Surrogate-model predictions

P4/mmm SrNb4O6(001) on R3m CsGeI3(11-20) by ML-predicted r2SCAN+rVV10 (remark: this method failed a lab check: work of separation) → ideal work of separation 0.7 J/m²
ScAl3 (111) [Pm-3m]/Pm (0001) [P63/mmc] junction by ML-predicted r2SCAN+rVV10 → ideal work of separation 2.3 J/m²
V(110) on Nb2C(0001) (anti-CdI2 structure) by ML-predicted r2SCAN+rVV10 (remark: this method has passed no lab check, and failed one on pairs that react) → ideal work of separation 5.2 J/m²
WC (11-20) [P-6m2]/Zr3Al3C5 (0001) [P63/mmc] junction by ML-predicted r2SCAN+rVV10 → ideal work of separation 3.6 J/m²
YGa2 (0001) [P6/mmm]/Cs2TeCl6 (110) [Fm-3m] junction by ML-predicted r2SCAN+rVV10 (remark: this method failed a lab check: work of separation) → ideal work of separation 2.7 J/m²
VIr3 (110) [Pm-3m]/MgF2 (110) [P42/mnm] junction by ML-predicted r2SCAN+rVV10 (remark: this method failed a lab check: work of separation) → ideal work of separation 0.8 J/m²
P63/mmc Nb2GaC(0001) on I4/mmm La2O2Te(103) by ML-predicted r2SCAN+rVV10 (remark: this method failed a lab check: work of separation) → ideal work of separation 1.9 J/m²
Ni3Si (100) [Pm-3m]/ZrRu (100) [Pm-3m] junction by ML-predicted r2SCAN+rVV10 → ideal work of separation 4.8 J/m²